Predictions of a model fitted to DFT (not calculations)

Task: estimate the ML-r²SCAN with HSE06 band edges result for zirconium at the lanthanum position (Zr_La) in Ba3La2Si3O12 (space group No. 230) (at the allowed chemical potentials that minimize its formation energy) (remark: further charges may be stable).
Answer: E_form (EF at midgap) -1.03 eV

Q: What does ML-r²SCAN+rVV10 with HSE06 band edges give for antisite oxygen on the chlorine sublattice (O_Cl) in C9H3Cl3N4O5 (space group No. 4) (at the allowed chemical potentials that minimize its formation energy) (remark: further charges may be stable)?
A: The E_form (EF at midgap) is 1.01 eV.

Q: What does ML-r²SCAN with HSE06 band edges give for sulfur at the oxygen position (S_O) in MgCO3 (space group No. 167) (at the allowed chemical potentials that minimize its formation energy) (remark: further charges may be stable)?
A: The E_form (EF at midgap) is 2.38 eV.

Q: What does ML-r²SCAN+rVV10 with HSE06 band edges give for nitrogen at the tellurium position (N_Te) in CsYBeTe3 (space group No. 63) (at the allowed chemical potentials that minimize its formation energy) (remark: further charges may be stable)?
A: The E_form (EF at midgap) is 1.79 eV.

Task: estimate the ML model of the study of a defect (r²SCAN, against HSE06's band edges, with one trapped carrier's self-interaction removed) result for phosphorus at the sulfur position (P_S) in KCuZnTiSe3S (space group No. 40) (remark: further charges may be stable).
Answer: defect formation enthalpy at mid-gap EF under the growth conditions most favourable to the defect 1.49 eV

Q: What does ML-r²SCAN with HSE06 band edges give for F vacancy in LiBi4F13 (space group I-4) (in the growth that favours it most) (remark: further charges may be stable)?
A: The E_form (EF at midgap) is 0.00 eV.

Q: What does ML-r²SCAN+rVV10 with HSE06 band edges give for arsenic at the sulfur position (As_S) in Na2La2Ti3Sb2S15 (space group No. 129) (at the allowed chemical potentials that minimize its formation energy) (remark: further charges may be stable)?
A: The E_form (EF at midgap) is 1.51 eV.

Task: estimate the ML-r²SCAN+rVV10 with HSE06 band edges result for europium at the barium position (Eu_Ba) in Fr2Ba6Zn2Te8Se3 (space group No. 7) (at the allowed chemical potentials that minimize its formation energy) (remark: further charges may be stable).
Answer: E_form (EF at midgap) 0.09 eV